Estimates from a network trained on simulations for real and hypothetical materials (not first-principles results)

crystal; space group; functional; remark; result
largely disordered Ir3La on amorphous Al2O3 with 4.5 O/nm² between them; -; ML-DFT-r2SCAN; a learned potential made the glass; unrelaxed work of separation 2.66 J m-2
a-NiGeCH (atomic ratio Ni:Ge:C:H = 19:38:10:33, ρ = 2.713 g/cm³); -; ML-r2SCAN+rVV10; a learned potential made the glass; ΔEf 0.24 eV/atom
F7NbYb; P21/m; ML-DFT-r2SCAN; without LO-TO splitting; ω_max(Γ) 631 1/cm
Cu(001) on thortveitite-structured Y2Si2O7(110); -; ML-r2SCAN+rVV10 with HSE06 band edges; -; n-type Schottky barrier height 2.38 eV
a-Hf–Si–Y–O–N (26 at.% Hf, 10.9 at.% Si, 1.9 at.% Y, 30.6 at.% O and 30.6 at.% N); -; ML-r2SCAN with HSE06's shift; "a learned potential made the glass; this method failed a lab check"; estimated optical band gap (Tauc) 3.58 eV
Pt2Rh; Pnma; ML-DFT-HSE06; -; estimated VBM–CBM gap 0.00 eV
MgO11P2Ta2; C2/c; ML-DFT-r2SCAN; -; static εr 13.7
film of Fm-3m PbTe(110) on I-42m Cu2CdSiTe4(001), fit 2; -; ML-r2SCAN+rVV10; this method failed a lab check; ideal work of separation 0.53 J m-2